{"compound": "amorphous W65Si35 oxynitride with 42% N", "method": "ML-r2SCAN+rVV10", "remark": "a learned potential made the glass", "Young's modulus [GPa]": 108}
{"compound": "Sn₂PtNi₅", "space_group": "I4/mmm, No. 139", "method": "ML-r²SCAN", "bulk modulus [GPa]": 191}
{"compound": "interface of Al₀.₆₈₇₅In₀.₃₁₂₅As with Zn₀.₈₇₅Mg₀.₁₂₅S₀.₁₂₅Se₀.₈₇₅, strained to Ge (110)", "method": "ML-HSE06 + SOC", "remark": "this method failed a lab check", "hole barrier from the first layer into the second [eV]": 1.01}
{"compound": "ordered CuInSe₀.₅S₁.₅", "space_group": "C2, No. 5", "system": "Mg_In", "method": "ML-HSE06", "remark": "further charges may be stable", "transition level above valence band (0/-1) [eV]": 0.05}